Approximate values: calculated results with some random noise added.

The predicted conduction offset (film less substrate) for a cubic LaAlO3(110)/RbSmO2(10-14) junction (remark: 4f levels left out), using approximate r2SCAN+rVV10 with HSE06 band edges, is -0.60 eV.
The entry for a Si3Ge(110) [diamond structure (100)]/ThOS(001) junction records the approximate r2SCAN+rVV10 with HSE06 band edges valence offset (film less substrate) as about 1.9 eV.
Note that the approximate r2SCAN energy relative to the main interface site (in place of Si, in the fifth atomic layer of Si) for a substitutional In impurity (Ge or Si site) at the Si0.75Ge0.25-on-Si(110) interface (sheet concentration of 1.19×10¹⁴ atoms/cm²) (remark: the alloy is an ordered stand-in) is about 0.1 eV.
Approximate HSE06 metastable transition level below conduction band (+2/+1) for V(N)-Be(B) in h-BN: 5.36 eV.
For reference, the approximate r2SCAN binding energy (positive if they attract) (Al_Si(-1) + P_Si(+1) → Al_Si–P_Si(0)) for P(Si)-Al(Si) in 4H-SiC is 0.27 eV.
Within approximate r2SCAN, the segregation energy (from the interior of Ge) for indium substituted for germanium or silicon at the interface of Ge grown on Si(001) (sheet concentration of 0.84×10¹⁴ atoms/cm²) comes to about 0.05 eV.
Approximate HSE06 predicts the migration barrier (in all three dimensions) for diffusion of interstitial Ti in diamond-cubic C (#227, neutral) to be about 1.54 eV.
Our approximate r2SCAN estimate of the segregation energy at the deepest site for iron in hexagonal close-packed cobalt at 500 K is about -0.5 eV.
For substitutional Sc on the Al or Ga site at the Al0.25Ga0.75As/GaAs(001) heterointerface (sheet concentration of 0.78×10¹⁴ atoms/cm²), the segregation energy (from the interior of Al0.25Ga0.75As) at the approximate r2SCAN level of theory is -0.02 eV.
Applied to Mo Σ3(112) GB + C_i (site 2, 3× cell), approximate r2SCAN (VASP, on a learned potential's structure, cutoff ev: 450, mesh ang: 32, semicore: True) gives the segregation energy per defect as -1.30 eV.
The upper bound on the migration barrier (in all three dimensions) that approximate r2SCAN assigns to diffusion of interstitial N in anatase TiO2 (#141, -1 charge state) is 2.24 eV.
For the lowest energy found relative to the nearest pair (charge +2, 3.53 Å apart) for P(Si)-F(O) in zircon-type HfSiO4, the approximate r2SCAN value is -0.77 eV.
The predicted migration barrier (in all three dimensions) for W migration by the vacancy mechanism in Co (P63/mmc, hcp, on Co's site, paired with a vacancy of Co), using approximate r2SCAN, is 0.45 eV.
The work of separation for a La2O2Te(102)/La2O2Se(01-11) junction, according to approximate r2SCAN+rVV10, is 0.8 J/m².
System: substitutional In on the Al or Ga site at the Al0.25Ga0.75N/GaN(0001) heterointerface (sheet concentration of 2.85×10¹⁴ atoms/cm²); functional: approximate r2SCAN; segregation energy (from the interior of Al0.25Ga0.75N): 0.1 eV.
At the approximate r2SCAN+rVV10 level, the work of separation for a Sr3Ti2O7(001)/WSe2(0001) junction is 0.10 J/m².
Method: approximate r2SCAN with HSE06 band edges; property: electron barrier; structure: the AlSb(001)/Hf interface (remark: this method failed a lab check: a barrier's change between two contacts on one III–V crystal; this method failed a lab check: a barrier's change between two nitrides or other such compounds on Si or Ge); value: 0.88 eV.
Applied to La(Zr)-C(O) in monoclinic ZrO2, approximate HSE06 gives the binding energy (positive if they attract) (between neutral defects) as 2.8 eV.
